Output of a DFT surrogate for known or invented materials (not first-principles results):

Calculations on monolayer phosphorene on Mo(110) with ML-r2SCAN+rVV10 with HSE06 band edges (remark: this method failed a lab check) yield an n-type barrier height of 0.61 eV.

Calculations on Li$_{2}$Mg$_{2}$Zn (No. 166) with ML-DFT (LDA) yield an elastic shear modulus of 24.9 GPa.

Calculations on the (031) surface of Zr4WSi4 (Pnma) with ML-DFT-r2SCAN yield a work function of 3.99 eV.

Calculations on Mg$_{5}$Al$_{6}$ (No. 71) with ML-r2SCAN, quasi-harmonic to first order yield an average linear CTE at 300 K (r2SCAN) of 19.2 ppm/°C.

With ML-r2SCAN with HSE06 band edges, we obtain for an O monovacancy in YBiSc2(BO3)4 (P1, triclinic) (remark: further charges may be stable) a (0/+) CTL above the VBM of 3.32 eV.

With ML-r2SCAN+rVV10, we obtain for C$_{4}$H$_{9}$FeNO$_{3}$ (No. 14) a bulk modulus B$_{0}$ of 21.1 GPa.

With ML-r2SCAN with HSE06's shift, we obtain for amorphous Zr80Si13Ge7 oxide (remark: a learned potential made the glass; this method failed a lab check) a predicted optical band gap E$_{g}$ from the Tauc plot of 5.22 eV.

Calculations on β-Al1.25In0.25Ga0.5O3/β-Al1.25Ga0.75O3 on β-AlIn0.25Ga0.75O3(001) with an ML model of a dielectric-dependent hybrid + spin-orbit coupling (remark: this method failed a lab check) yield a valence-band edge of β-Al$_{1.25}$In$_{0.25}$Ga$_{0.5}$O$_{3}$ above that of β-Al$_{1.25}$Ga$_{0.75}$O$_{3}$ of 0.00 eV.